LuSi–AlN (0001) interface by ML-r²SCAN => interface energy per unit area 1.83 J/m^2
(111) Ba8 Be8 Nd2 O33 Si7 surface (Amm2, #38) by ML-r²SCAN (remark: 4f levels left out) => ionization potential 4.93 eV
Ag1 Bi1 S2 (R-3m, #166), Er_Bi center, in the growth that favours it most by ML-r2SCAN with HSE06 band edges (remark: further charges may be stable) => formation energy (E_F = E_g/2) 0.20 eV
amorphous Y52As35Ti13 oxide by an ML model of a learned potential => density (d) 4.62 g/cm^3
(001) La1 Pd1 surface (Cmcm, #63) by ML-r²SCAN => work function Φ 2.93 eV
a-Si0.56Te0.1Se0.24S0.1 by ML-r2SCAN+D3 (remark: a learned potential made the glass) => energy of formation -0.22 eV atom⁻¹
a-Al2O3 with a W3Cd overlayer by ML-r²SCAN (remark: a learned potential made the glass; this method failed a lab check) => effective work function of the metal on the dielectric 4.03 eV
KTa0.75Nb0.25O3/Na0.5Ag0.5SbO3 on LSAT(001) by an ML model of a dielectric-dependent hybrid + spin-orbit coupling (remark: this method failed a lab check) => valence band step from Na0.5Ag0.5SbO3 to KTa0.75Nb0.25O3 -0.84 eV